Neural-network predictions for possibly hypothetical materials

crystal, space group, theory, interband ε2 (2 eV)
rhombohedral Mo-Cu compound MoCu₂, "R3̄m, no. 166", ML-r²SCAN, 28.1
orthorhombic Ag-Cu-Au compound AgCu₆Au, "Cmcm, no. 63", ML-r²SCAN, 8.0
tetragonal Nb₅Ge₃, -, ML-r²SCAN, 21.8
tetragonal Ba₂PbAuN (barium lead gold nitride), "P4/mmm, no. 123", ML-r²SCAN+rVV10, 7.6
Co2Si3La, P-4m2, ML-r²SCAN, 16.2
BaY4ZnNi6, C2/c, ML-r²SCAN, 19.0
orthorhombic ordered PtIn₀.₈Al₀.₂, "Amm2, no. 38", ML-r²SCAN, 13.1
Ca4YSc3Al24, P-6m2, ML-r²SCAN, 29.1
monoclinic La-Pt-Ir compound La₂Pt₂Ir₃, "C2/m, no. 12", ML-r²SCAN, 24.9
orthorhombic Ca-Au-In compound CaAuIn, "Pnma, no. 62", ML-r²SCAN, 17.1
Ti3Rh4Pd, R-3m, ML-r²SCAN, 24.9
trigonal LiZrSc₁₆Co₇Pt₃, "P3m1, no. 156", ML-r²SCAN, 19.9